Machine-learning estimates, not calculations

compound & space group & system & method & result \\
\hline
CaF2 & Fm-3m & As on Ca's site next to interstitial K & ML-HSE06 & binding energy ((As$_\text{Ca}$-K$_\text{i}$)[0] formed from As$_\text{Ca}$[-] + K$_\text{i}$[+], isolated defects minus complex) 1.04 eV \\
4H-silicon carbide & P6$_{3}$mc, #186 & V$_\text{Si}$–Fe$_\text{C}$ pair & ML-estimated HSE06 & binding energy (neutral pair from neutral constituents, isolated defects minus complex) 5.46 eV \\